Machine-learning estimates, not calculations

According to ML-r2SCAN+rVV10, hexagonal Pd2Ge(11-21) on a cubic TaRuSb(110) substrate (remark: this method failed a lab check: work of separation) has a work of separation of 2.69 J/m².

According to ML-r2SCAN+rVV10, cubic PrMg(111) on a hexagonal NbSi2(0001) substrate has a work of separation of 2.62 J/m².

According to ML-r2SCAN+rVV10, cubic LaMg3(110) on an orthorhombic Cr3C(010) substrate has a work of separation of 3.13 J/m².

At the ML-r2SCAN+rVV10 level, cubic Al(100) on an orthorhombic ScGe2(001) substrate shows a work of separation of 1.9 J/m².

According to ML-r2SCAN+rVV10, hexagonal Tm(0001) on a cubic NbN(100) substrate has a work of separation of 2.98 J/m².

According to ML-r2SCAN+rVV10, orthorhombic BaSi2O5(100) on a tetragonal Bi2O2Se(101) substrate has a work of separation of 0.45 J/m².

According to ML-r2SCAN+rVV10, a Pt(001) coating on B2O3(01−11) (trigonal boria type) (remark: this method failed a lab check: a work of adhesion's change between two substrates) has a work of separation of 0.36 J/m².

At the ML-r2SCAN+rVV10 level, an Ag(001) coating on KBr(001) (rock salt type) (remark: this method failed a lab check: a work of adhesion's change between two substrates) shows a work of separation of 0.38 J/m².

According to ML-r2SCAN+rVV10, hexagonal MoSe2(0001) on a cubic Ge(111) substrate has a work of separation of 0.5 J/m².

According to ML-r2SCAN+rVV10, tetragonal TiAl(001) on a monoclinic GdTaO4(001) substrate (remark: this method failed a lab check: work of separation) has a work of separation of 2.42 J/m².

At the ML-r2SCAN+rVV10 level, P6/mmm LaGa2(0001) on Pnma Co2Si(001) shows a work of separation of 3.32 J/m².

At the ML-r2SCAN+rVV10 level, P63/m Ba4Ta2O9(0001) on P63/mmc MoTe2(0001) shows a work of separation of 0.27 J/m².

At the ML-r2SCAN+rVV10 level, orthorhombic Cu2GeTe3(010) on an orthorhombic Y3Ge5(010) substrate shows a work of separation of 0.97 J/m².

At the ML-r2SCAN+rVV10 level, cubic LaPd3(110) on a monoclinic Ca3WO6(10-1) substrate (remark: this method failed a lab check: work of separation) shows a work of separation of 1.93 J/m².

According to ML-r2SCAN+rVV10, cubic NdN(100) on a rhombohedral CuCrO2(1-102) substrate has a work of separation of 1.35 J/m².

At the ML-r2SCAN+rVV10 level, cubic VTc(100) on a rhombohedral TlBiTe2(0001) substrate (remark: this method failed a lab check: work of separation) shows a work of separation of 2.16 J/m².